Machine-learning estimates, not calculations

crystal	theory	remark	result
MgGeAs2(001) covered by TaRu(110)	ML-r2SCAN+rVV10	this method failed a lab check: work of separation	ideal work of separation (W_sep) 2.9 J/m2
KErS2(0001) covered by Al(100)	ML-r2SCAN+rVV10	this method failed a lab check: work of separation	ideal work of separation (W_sep) 0.25 J/m2
CaMg2Sb2(0001) covered by MgI2(0001)	ML-r2SCAN+rVV10	-	ideal work of separation (W_sep) 0.2 J/m2
Sc2S3(001) covered by CoPt(100)	ML-r2SCAN+rVV10	this method failed a lab check: work of separation	ideal work of separation (W_sep) 1.86 J/m2
Pb3O4(110) covered by LaOF(101)	ML-r2SCAN+rVV10	-	ideal work of separation (W_sep) 0.46 J/m2
Fd-3m Lu2Ti2O7(100) on F-43m BeS(100)	ML-r2SCAN+rVV10	-	ideal work of separation (W_sep) 1.5 J/m2
Pb(111)/Mo-ended SrMoO3(001)	ML-r2SCAN+rVV10	this method has passed no lab check, and failed one on pairs that react	separation work 0.98 J/m2
SiGe(110) covered by CuRhO2(10-14)	ML-r2SCAN+rVV10	-	ideal work of separation (W_sep) 2.71 J/m2
ZrSi(010) covered by ErSb(100)	ML-r2SCAN+rVV10	-	ideal work of separation (W_sep) 1.38 J/m2
P21/c Co2Al9(001) on I4/mmm Sr3Ti2O7(001)	ML-r2SCAN+rVV10	this method failed a lab check: work of separation	ideal work of separation (W_sep) 1.71 J/m2
Mg(10-11) covered by PaN(111)	ML-r2SCAN+rVV10	-	ideal work of separation (W_sep) 2.12 J/m2
AcOBr(001) covered by Pb(100)	ML-r2SCAN+rVV10	this method failed a lab check: work of separation	ideal work of separation (W_sep) 0.19 J/m2